Output of a DFT surrogate for materials that may not exist.

With ML-hybrid DFT (HSE06), we obtain for LaSeBr (Pmmn, No. 59) an estimated band gap of 3.56 eV. With ML-hybrid DFT (HSE06), we obtain for LiH2C5O4 (P-1, No. 2) an estimated band gap of 4.02 eV. With ML-hybrid DFT (HSE06), we obtain for barium zinc oxysulfide (Cmcm, No. 63) an estimated band gap of 3.43 eV. Calculations on Ge26H28O2P4 (P-1, No. 2) with ML-hybrid DFT (HSE06) yield an estimated band gap of 2.22 eV. With ML-hybrid DFT (HSE06), we obtain for Sr3MnO6 (Cm) an estimated band gap of 0.99 eV. Calculations on K4Na2AcLaO6 (P1, No. 1) with ML-hybrid DFT (HSE06) yield an estimated band gap of 3.45 eV. Calculations on Sc2C4SN8 (P-4, No. 81) with ML-GW (G₀W₀@r²SCAN) yield an estimated band gap of 4.05 eV. Calculations on S11H7BrLaN3O (P-1, No. 2) with ML-hybrid DFT (HSE06) yield an estimated band gap of 3.53 eV. Calculations on Al4As6O21 (P-62c) with ML-HSE06 with spin-orbit coupling yield an estimated band gap of 5.48 eV. With ML-hybrid DFT (HSE06), we obtain for NaBaSF (P4/nmm, No. 129) an estimated band gap of 4.14 eV. With ML-hybrid DFT (HSE06), we obtain for Li2ScGeSb8O15N (C2, No. 5) an estimated band gap of 3.48 eV. Calculations on MgTl3SnBrF10 (Ima2, No. 46) with ML-hybrid DFT (HSE06) yield an estimated band gap of 2.95 eV. With ML-hybrid DFT (HSE06), we obtain for Na2La(CO3)(PO4) (P2_1/m, No. 11) an estimated band gap of 6.64 eV. Calculations on Sr14Ta6O29 (P1, No. 1) with ML-hybrid DFT (HSE06) yield an estimated band gap of 5.04 eV. Calculations on Ag2Cu3Ga2Se2 (I4/mmm, No. 139) with ML-hybrid DFT (HSE06) yield an estimated band gap of 0.00 eV. Calculations on CaIn2BiN (P4/mmm, No. 123) with ML-hybrid DFT (HSE06) yield an estimated band gap of 0.00 eV. Calculations on Y2CoMoO6 (P2_1/c, No. 14) with ML-hybrid DFT (HSE06) yield an estimated band gap of 1.66 eV. Calculations on Ca8SnGe3Br24 (I4_1/a, No. 88) with ML-hybrid DFT (HSE06) yield an estimated band gap of 3.84 eV. Calculations on HgCo2O4 (Fd-3m, No. 227) with ML-hybrid DFT (HSE06) yield an estimated band gap of 2.63 eV. With ML-hybrid DFT (HSE06), we obtain for CsLiMnTe2 (Cmme, No. 67) an estimated band gap of 2.88 eV. Calculations on Zn2HgTe3 (Cmc2_1, No. 36) with ML-hybrid DFT (HSE06) yield an estimated band gap of 1.52 eV. With ML-hybrid DFT (HSE06), we obtain for Sr4Cd8Te3S9 (C2/m, No. 12) an estimated band gap of 2.12 eV. Calculations on C2H8Br3CdN (P2_1/c, No. 14) with ML-hybrid DFT (HSE06) yield an estimated band gap of 4.67 eV. With ML-hybrid DFT (HSE06), we obtain for Bi4MnS7 (C2/m, No. 12) an estimated band gap of 1.47 eV. Calculations on Si8H9N3O2 (P-1) with ML-hybrid DFT (HSE06) yield an estimated band gap of 3.75 eV. With ML-hybrid DFT (HSE06), we obtain for RbKLiGaH2F4 (P42/mmc) an estimated band gap of 6.81 eV. With ML-hybrid DFT (HSE06), we obtain for Ag15Mg32VO72 (P3, No. 143) an estimated band gap of 2.62 eV. With ML-hybrid DFT (HSE06), we obtain for Ta4Nb2Pd3S18 (P4/mmm) an estimated band gap of 0.23 eV. Calculations on TlCaMnBr5 (C2/c) with ML-hybrid DFT (HSE06) yield an estimated band gap of 4.82 eV. With ML-G0W0 with spin-orbit coupling, we obtain for K2PbCeS4 (P2/m) an estimated band gap of 1.77 eV. With ML-hybrid DFT (HSE06), we obtain for K2SnSeS (P2_1/m, No. 11) an estimated band gap of 1.71 eV. Calculations on RbVO2(IO3)2·H2O (P2_12_12_1, No. 19) with ML-hybrid DFT (HSE06) yield an estimated band gap of 4.39 eV.